Estimates, from a fitted model

# ML-estimated modulus of compression [GPa]; ML-estimated Debye temperature [K]; ML-estimated mean atomic volume [Å³]; ML-estimated enthalpy of formation [eV/atom]
SrZr2(SN)2 is 105, 397, 17.72, -1.98
EuGe2In2 is 48.1, 217, 25.7, -0.44
BaSi4 is 57, 376, 22.0, -0.29
Fe3P0.8Zr0.2 is 156, 415, 12.02, -0.36
nickel monofluoride (NiF) is 104, 387, 10.88, -1.41
MnTl2Br6 is 18.8, 125, 30.1, -0.92
AlH2 is 22.4, 441, 11.37, 0.00
CaCuNiAu is 91, 259, 17.17, -0.30
KZnH3 is 18.0, 314, 15.17, -0.24
Ti2AlC0.51N0.49 is 154, 735, 13.42, -0.98
Au0.2Pd0.8Te2 is 63, 205, 24.5, -0.26
BaCo2Si9 is 108, 511, 16.01, -0.32
NW3Zn2 is 250, 324, 13.20, -0.09
Cu0.147Te0.7Ir0.003Au0.15 is 40.6, 183, 26.8, -0.07
P2Ba2S5 is 28.7, 223, 26.3, -1.34
Sr2Mg2Fe12O22 is 151, 502, 11.62, -2.04
NdBSe3 is 54, 232, 22.9, -1.22
ZrAs2S9 is 16.8, 225, 24.0, -0.55
CsTi2O6 is 77, 387, 14.96, -2.59
Si5Os4 is 251, 384, 13.58, -0.40
CeZn4Ag is 79, 259, 18.55, -0.30
Im-3 YFe4Si12 is 153, 694, 13.55, -0.36
Pd4Ta is 211, 300, 14.90, -0.37
Gd2O2.7Pt0.3 is 143, 357, 15.38, -3.58
Mn0.42Ni4Sb3.23Sn8.77 is 85, 249, 21.4, -0.23
R-3m RbTbTe2 is 29.4, 176, 37.0, -1.59
NiGeB6 is 179, 757, 8.87, -0.07
V2CoSeO8 is 62, 383, 12.74, -1.80
La2NiSe4 is 65, 239, 24.1, -1.69
Gd2MnNi6O11 is 175, 469, 10.64, -2.02
Fm-3m K2TeH6 is 10.9, 195, 18.35, -0.29
Co(BrO3)2 is 23.9, 246, 14.70, -0.27